# ML estimates for known or invented materials (not calculations)

With ML-r2SCAN+rVV10, we obtain for Fr2KTaTe4 (I4/mmm) a predicted smallest direct gap of 1.54 eV.
Calculations on SrMo3S4 (P-1) with ML-r2SCAN+rVV10 yield a predicted smallest direct gap of 1.29 eV.
With ML-r2SCAN+rVV10, we obtain for Na2TiV2Se6 (P-1) a predicted smallest direct gap of 0.26 eV.
Calculations on KCs2WCl8 (Fd-3m) with ML-r2SCAN+rVV10 yield a predicted smallest direct gap of 0.78 eV.
Calculations on Ba2SbAu4F19 (C2/m) with ML-r2SCAN+rVV10 yield a predicted smallest direct gap of 1.68 eV.
With ML-r²SCAN, we obtain for BaRhPuO6 (P312) a predicted smallest direct gap of 0.67 eV.
Calculations on Na2BiScS4 (P2/m) with ML-HSE yield a predicted smallest direct gap of 2.82 eV.
Calculations on ZnBeGeSiN4 (I-4) with ML-r²SCAN yield a predicted smallest direct gap of 3.82 eV.
With ML-HSE, we obtain for manganese dichloride (C2/c) a predicted smallest direct gap of 5.03 eV.
With ML-r2SCAN+rVV10, we obtain for Ba4MgSiTe2Se (Pnnm) a predicted smallest direct gap of 0.61 eV.
With ML-HSE, we obtain for ZnTe4O12 (P1) a predicted smallest direct gap of 2.62 eV.
With ML-HSE, we obtain for CaSnF6 (P21/c) a predicted smallest direct gap of 8.18 eV.